crystal  symmetry  system  method  remark  result
crystalline AlHf/HfO2 gate stack, with 4.5 interfacial O atoms per nm²  -  -  ML-DFT (r2SCAN)  a learned potential made the glass  unrelaxed work of separation 3.15 J/m²
In2BiBPS3  P-6m2  -  ML-hybrid DFT (HSE06)  -  electronic permittivity 8.5
Ag  -  isolated Si impurity  ML-DFT (r2SCAN)  -  heat of solution from its element 0.88 eV
SnSr4O6  R-3c, no. 167  -  ML-r²SCAN+rVV10  -  electron effective mass 0.41 m_e
Zr(0001) on a CaMg2As2(0001) substrate  -  -  ML-r²SCAN+rVV10 with HSE06 band edges  this method failed a lab check  electron barrier 0.46 eV
Pd  -  isolated In impurity  ML-DFT (r2SCAN)  -  heat of solution from its element -2.00 eV
Zn0.6La0.4O1.2/GaN heterojunction  -  -  ML-r²SCAN with hybrid band edges  a learned potential made the glass; this method failed a lab check  electron barrier 0.48 eV
CdSc4PtAs6O24  Imm2, no. 44  (010) face  ML-DFT (r2SCAN)  -  ionization potential 7.48 eV
Gd2OS2  P2_1/c, no. 14  O–S antisite pair, charge: 0  ML-DFT (r2SCAN)  -  energy to exchange two nearby atoms 2.44 eV
GeI  P63/mmc  (10-11) surface  ML-r²SCAN+rVV10  -  work function 4.73 eV
In2Zn2Mg3Y6S17  Pc, no. 7  -  ML-hybrid DFT (HSE06)  -  electronic permittivity 5.59
Be9Te4P8  C222_1, no. 20  -  ML-DFT (r2SCAN)  -  electron effective mass 0.50 m_e